At the ML-r2SCAN with HSE06 band edges level, a V₂Ga₅/AlGaN₂ (0001̄) Schottky junction (remark: this method failed a lab check) shows an Ec − EF at the interface of 1.32 eV. According to ML-r2SCAN+rVV10, ordered Cs₀.₆Na₀.₄Br (Immm, orthorhombic) has a hole effective mass mp* of 3.09 mₑ. According to ML-r2SCAN with HSE06's shift, a-In₉As₄₈Se₄₃ (at.%) (remark: a learned potential made the glass; this method failed a lab check) has an estimated Tauc bandgap Eg of 1.22 eV. According to ML-r2SCAN+rVV10, amorphous As74La14Al10B2 oxide (remark: a learned potential made the glass) has a density of 4.36 g/cm3. At the ML-r2SCAN+rVV10 with HSE06 band edges level, a vacancy on the zinc sublattice (V(Zn)) in In2 O3 Te1 Zn1 (P1, triclinic) (in the growth environment that most promotes this defect) (remark: further charges may be stable) shows a defect formation energy at mid-gap of 2.55 eV. According to ML-DFT (r2SCAN), a neutral vacancy on the silicon sublattice (V(Si)) in Ge1 Si1 Te3 (P3̄1m, trigonal) (Si-rich) has an energy of formation of 1.31 eV. According to ML-r2SCAN+U, CaPb2F6 (I4/mmm) has a bulk modulus B0 of 75 GPa. According to ML-r2SCAN with HSE06 band edges, a NbPt₂/Ge (111) Schottky junction (remark: this method failed a lab check) has an Ec − EF at the interface of 0.66 eV. According to ML-DFT (r2SCAN), N2 Ta3 Zn2 (P6₃/mmc, hexagonal) has a bulk modulus B0 of 215 GPa. According to ML-hybrid DFT (HSE06), Ba on Cd's site in CdTe (F-43m) (remark: further charges may be stable) has a (0/+) donor level above the valence band of 0.01 eV. According to ML-DFT (r2SCAN), the (210) surface of Ca3MoN4 (Pbca) has a surface formation energy of 1.01 J/m². According to ML-r2SCAN+rVV10, a film of YB₂ (101̄1) (P6/mmm) on Ca₃AsN (001) (Pnma), fit 2 (remark: this method failed a lab check) has an ideal work of separation of 1.20 J/m². According to ML-DFT (r2SCAN), Ga1 Mg1 Mn1 Ni1 (F4̄3m, cubic) has a G-modulus of 46.5 GPa. At the ML-r2SCAN+U level, Cr1 O4 Rh1 Zn1 (P4₁22, tetragonal) shows a hole effective mass mp* of 5.3 mₑ. According to ML-DFT (r2SCAN), a dilute Sr solute in Ti (P6/mmm) has a heat of solution ΔH_sol from the pure element of 3.41 eV. According to ML-r2SCAN+rVV10 with HSE06 band edges, nickel incorporated on the cadmium sublattice (Ni(Cd)) in As1 Cd1 P1 Sn1 (I2₁2₁2₁, orthorhombic) (remark: further charges may be stable) has a (0/+) donor level above the valence band of 0.10 eV.